Machine-learning estimates for possibly hypothetical materials (not first-principles results)

When Au$_{3}$CoAlMnMg$_{3}$ in P3m1, trigonal is calculated with ML-DFT-r2SCAN, the imaginary part of the interband dielectric function at 0.75 eV is 48.1. When AlNi$_{3}$Tl$_{3}$ in Cmcm, orthorhombic is calculated with ML-DFT-r2SCAN, the imaginary part of the interband dielectric function at 0.75 eV is 50.8. We ran ML-DFT-r2SCAN on InZnAl$_{8}$Sc$_{5}$Dy$_{5}$ in P-4m2, tetragonal and found that its imaginary part of the interband dielectric function at 0.75 eV is 30.1. When InPt$_{4}$Y$_{2}$Si$_{3}$ in P-4m2, tetragonal is calculated with ML-DFT-r2SCAN, the imaginary part of the interband dielectric function at 0.75 eV is 33.4. When PdMgSrCa in Amm2, orthorhombic is calculated with ML-DFT-r2SCAN, the imaginary part of the interband dielectric function at 0.75 eV is 46.6. When Sn$_{3}$GaIr$_{4}$Y$_{2}$ in P-4m2, tetragonal is calculated with ML-DFT-r2SCAN, the imaginary part of the interband dielectric function at 0.75 eV is 38.6. We ran ML-DFT-r2SCAN on Ce3PdNi in P21/m and found that its imaginary part of the interband dielectric function at 0.75 eV is 62. We ran ML-DFT-r2SCAN on GaHf$_{4}$ in C2/m, monoclinic and found that its imaginary part of the interband dielectric function at 0.75 eV is 57. When SrHf3Se4 in R-3m is calculated with ML-DFT-r2SCAN, the imaginary part of the interband dielectric function at 0.75 eV is 25.6. When CaCu3P in I4mm is calculated with ML-DFT-r2SCAN, the imaginary part of the interband dielectric function at 0.75 eV is 13.0. When Mo$_{3}$Nb$_{2}$ in I4/mmm, tetragonal is calculated with ML-DFT-r2SCAN, the imaginary part of the interband dielectric function at 0.75 eV is 38.8. When MnSi in P21/m is calculated with ML-DFT-r2SCAN, the imaginary part of the interband dielectric function at 0.75 eV is 28.4. We ran ML-DFT-r2SCAN on Sr2Ir9Al16 in R-3 and found that its imaginary part of the interband dielectric function at 0.75 eV is 33.9. When Ni3PdZn4 in I4/mmm is calculated with ML-DFT-r2SCAN, the imaginary part of the interband dielectric function at 0.75 eV is 19.5. When HfMgZr3Sn5 in P21/m is calculated with ML-DFT-r2SCAN, the imaginary part of the interband dielectric function at 0.75 eV is 42.9. We ran ML-DFT-r2SCAN on Ga$_{5}$CoLu in I-4m2, tetragonal and found that its imaginary part of the interband dielectric function at 0.75 eV is 35.2. When Dy$_{8}$Tb$_{4}$C$_{6}$N$_{3}$ in I4/mmm, tetragonal is calculated with ML-DFT-r2SCAN, the imaginary part of the interband dielectric function at 0.75 eV is 9.2. When ReVTa$_{2}$ in Fm-3m, cubic is calculated with ML-DFT-r2SCAN, the imaginary part of the interband dielectric function at 0.75 eV is 43.3. We ran ML-DFT-r2SCAN on Ga$_{2}$InCu$_{2}$Sc in P-3m1, trigonal and found that its imaginary part of the interband dielectric function at 0.75 eV is 39.1. When Y$_{4}$OFe$_{2}$Ga in P-3m1, trigonal is calculated with ML-DFT-r2SCAN, the imaginary part of the interband dielectric function at 0.75 eV is 33.0. We ran ML-DFT-r2SCAN on Sc4MnRh7 in P6/mmm and found that its imaginary part of the interband dielectric function at 0.75 eV is 62. We ran ML-DFT-r2SCAN on Sn$_{2}$AuPtPd in P2$_{1}$/m, monoclinic and found that its imaginary part of the interband dielectric function at 0.75 eV is 62. When Re$_{3}$NaSiC$_{7}$ in Pm, monoclinic is calculated with ML-DFT-r2SCAN, the imaginary part of the interband dielectric function at 0.75 eV is 5.9. We ran ML-DFT-r2SCAN on Ru$_{2}$Ta$_{5}$Ti$_{5}$ in C2/m, monoclinic and found that its imaginary part of the interband dielectric function at 0.75 eV is 63.